A fitted model's guesses for possibly hypothetical materials.

When amorphous Nb₂₂Si₇₈ (density 2.448 g/cm³) is calculated with ML-r2SCAN+rVV10 (remark: a learned potential made the glass), the Young's modulus is 137 GPa.
We ran ML-r2SCAN+rVV10 on amorphous Al₀.₃₇Si₀.₃₂K₀.₂₁Sr₀.₁O₁.₄ (remark: a learned potential made the glass) and found that its formation energy is -3.04 eV/atom.
We ran ML-r²SCAN on the (116) FrLiZnS₂ surface (No. 119) (from the bulk band edges) and found that its ionization potential is 4.80 eV.
When the (211) CaCoGe₃ surface (No. 223) is calculated with ML-r²SCAN, the adsorption energy of H by r2SCAN is -0.32 eV.
When Tc-doped Au at 600 K is calculated with ML-r²SCAN, the free energy of segregation to grain boundaries is -0.10 eV.
When amorphous Mg65Si26Ti9 oxide is calculated with an ML model of a learned potential, the density is 2.92 g/cm³.
We ran ML-r2SCAN+rVV10 on amorphous Ta₀.₇₆Bi₀.₁₆Al₀.₀₈O₂.₂₆ (remark: a learned potential made the glass) and found that its density is 7.54 g/cm³.
When amorphous Sc₀.₅₁Ti₀.₄₉O₁.₇₄₅ is calculated with ML-r²SCAN (remark: a learned potential made the glass), the static dielectric constant is 25.5.
When amorphous Ga₀.₄₉Si₀.₂Sn₀.₁₈W₀.₁₃O₁.₈₈₅ is calculated with ML-r2SCAN+rVV10 (remark: a learned potential made the glass), the density is 4.98 g/cm³.
We ran an ML model of a learned potential on amorphous As51Ti49 oxynitride with 20% N and found that its density is 4.21 g/cm³.
When In0.3125Ga0.6875As/GaAs0.4375Sb0.5625 on In0.375Al0.625As(001) is calculated with ML-HSE06 + spin-orbit coupling (remark: this method failed a lab check), the electron barrier from the first layer into the second is 0.49 eV.
When the interface of InGaAs (75% In) with GaAsP (25% P) grown on Hg₀.₃₇₅Mg₀.₆₂₅S(001) is calculated with ML-HSE06 + spin-orbit coupling (remark: this method failed a lab check), the electron barrier from the first layer into the second is 0.62 eV.